Compound, Symmetry, Theory, Remark, Result
La2AlGaSb2As2, I-42d, ML-r²SCAN+rVV10, -, direction-averaged coefficient of linear thermal expansion (CLTE) at 300 K 11.3 ppm/K
Cmcm Sr2Ta2O7(010) on R-3m KHoS2(10-14), -, ML-r²SCAN+rVV10 with HSE06 band edges, 4f levels left out, valence band offset ΔEv (positive if lower in KHoS2) -2.70 eV
CaZrZn(100) surface, I4/mmm, ML-RPBE, -, E_vac − EF 3.05 eV
Fm-3m Rb2O (100) on P212121 BeO2H2 (001), -, ML-r²SCAN+rVV10 with HSE06 band edges, -, valence band offset ΔEv (positive if lower in BeO2H2) 5.66 eV